Approximate values from a learned model

Y₂CuAs₂ (#55); ML-r2SCAN+rVV10; estimated VBM–CBM gap: 0.00 eV